Estimates for ideal, clean interfaces

{"compound": "DyH2(111) [Fm-3m] deposited on Ta2C(0001) [P-3m1]", "method": "ML-estimated r2SCAN+rVV10", "work of separation W_sep [J/m^2]": 2.59}